Machine-learning estimates, not calculations

- monoclinic hafnium dioxide, sodium-strontium pair (NaHf–SrHf): ML-HSE06 binding energy E_b for neutral pair from neutral constituents (> 0 is attractive) 1.51 eV
- 4H-silicon carbide, boron-fluorine pair (BC–FC): surrogate HSE06 binding energy E_b for B_C[-1] + F_C[+3] -> (B_C-F_C)[+2] (> 0 is attractive) 1.59 eV
- gallium(III) nitride, phosphorus-tantalum pair (PN–TaGa): ML-HSE06 binding energy E_b for Fermi level in the middle of the gap (> 0 is attractive) 0.04 eV
- β-Ga2O3 (C2/m), Mo on Ga's site next to a vacancy of O: ML-predicted HSE06 binding energy E_b for Fermi level in the middle of the gap (> 0 is attractive) -0.64 eV
- beta-silicon nitride, tantalum-vacancy pair (TaSi–VSi): ML-estimated HSE06 binding energy E_b for Ta_Si[+1] + V_Si[0] -> (Ta_Si-V_Si)[+1] (> 0 is attractive) 1.01 eV
- germanium, substitutional indium complexed with vanadium in an interstitial position: ML-estimated HSE06 binding energy E_b for neutral pair from neutral constituents (> 0 is attractive) 1.2 eV
- gallium(III) arsenide, germanium-silicon pair (GeGa–SiAs): ML-HSE06 binding energy E_b for Ge_Ga[+1] + Si_As[-1] -> (Ge_Ga-Si_As)[0] (> 0 is attractive) 0.58 eV
- diamond cubic Si (Fd-3m), Sn on Si's site next to interstitial Mn: ML-predicted HSE06 binding energy E_b for neutral pair from neutral constituents (> 0 is attractive) 0.1 eV
- aluminum nitride, iron-nickel pair (Fe_Al–Ni_i): surrogate HSE06 binding energy E_b for Fe_Al[-1] + Ni_i[0] -> (Fe_Al-Ni_i)[-1] (> 0 is attractive) 0.66 eV
- bixbyite indium sesquioxide (Ia-3, no. 206), arsenic-boron pair (AsO–BIn): ML-estimated HSE06 binding energy E_b for As_O[0] + B_In[0] -> (As_O-B_In)[0] (> 0 is attractive) 1.53 eV
- corundum (aluminium oxide), sodium-chromium pair (Na_Al–Cr_i): ML-estimated HSE06 binding energy E_b for Na_Al[-2] + Cr_i[+3] -> (Na_Al-Cr_i)[+1] (> 0 is attractive) 3.24 eV